AgOLa4 (P4/mmm) by ML-r²SCAN => stiffness matrix element C44 22.6 GPa